Rough figures, taken from calculations and perturbed at random

We ran approximate HSE06 on N on the O site paired with Si substituting for Hf in hafnon (HfSiO4) and found that its position of the +3/+1 level above the VBM is 1.99 eV.
When a F_C substitution paired with a vacant Si site in 4H-SiC [P63mc] is calculated with approximate HSE06, the -2/-3 level relative to the VBM is 2.97 eV.
When a nearest-neighbor pair of Ti at a Hf site and a Sr atom occupying a Hf site in polar orthorhombic HfO2 is calculated with approximate HSE06 (remark: the host may rearrange around Sr_Hf–Ti_Hf(0)), the binding energy for Sr_Hf(0) + Ti_Hf(0) → Sr_Hf–Ti_Hf(0) is 0.43 eV.
We ran approximate HSE06 on a nearest-neighbor pair of substitutional Sb on the Ge sublattice and F substituting for O in argutite (GeO2) and found that its charge-neutral pair binding energy is 0.19 eV.
When a nearest-neighbor pair of a Sn_Si substitution and C substituting for Si in α-quartz SiO2 is calculated with approximate HSE06, the reaction energy gain for C_Si(+1) + Sn_Si(0) → C_Si–Sn_Si(+1) is 0.01 eV.
We ran approximate HSE06 on a nearest-neighbor pair of phosphorus in place of one tellurium atom and silver on the cadmium site in zinc-blende CdTe (remark: the host may rearrange around Ag_Cd–P_Te(0)) and found that its E_C − ε(+2/0) is 1.62 eV.
We ran approximate HSE06 on the P interstitial [+1] in orthorhombic Si2N2O and found that its diffusion barrier (along [0 0 1]) is 0.7 eV.
We ran approximate HSE06 on C at a site normally held by Si directly beside Al occupying one Si site in beta-Si3N4 and found that its ε(0/-1) above the valence band maximum is 1.13 eV.
When one Li atom in place of a host Zn atom next to the Hf_In substitutional defect in crystalline InGaZnO4, with Ga and Zn ordered in rows is calculated with approximate HSE06, the thermodynamic +1/0 level above the valence band is -0.07 eV.
We ran approximate HSE06 on the Ar interstitial with charge 0 in InP (zinc-blende) and found that its migration barrier (in all three dimensions) is 0.89 eV.
We ran approximate HSE06 on the In_Ga-O_As complex in zinc-blende GaAs [F-43m] and found that its transition level for +1/-1 relative to the VBM is 1.06 eV.
We ran approximate r2SCAN on interstitially diffusing Ta in the +5 charge state in Al2O3 [C2/m] (θ-phase) (remark: r2SCAN's barrier changed by +0.77 eV from the smaller supercell to the larger, so it may not be converged in the cell's size; In r2SCAN a form with the displaced host atom further from the guest, or the host further rearranged, lies up to 0.3 eV below the lowest compact form; The r2SCAN search in 240 sites also met a path whose top is at only about 2.1 eV) and found that its migration energy (along [0 1 0]) is 2.02 eV.
When the Cu_Zn-F_O pair in wurtzite ZnO [P63mc] is calculated with approximate HSE06, the binding energy evaluated at mid-gap is 0.27 eV.
We ran approximate HSE06 on a nearest-neighbor pair of a Be atom occupying a C site and Al on the C site in C [Fd-3m] and found that its fixed-charge binding energy (q = -1) is 4.4 eV.
When an interstitial O atom as a nearest neighbour of the H interstitial in hexagonal La2O3 is calculated with approximate HSE06 (remark: the host may rearrange around H_i–O_i(-3); H_i–O_i(-3) may not be converged), the -1/-3 thermodynamic level (from VBM) is 3.67 eV.
When the B_Al-N_i pair in wurtzite AlN is calculated with approximate HSE06, the transition level above valence band (0/-1) is 2.48 eV.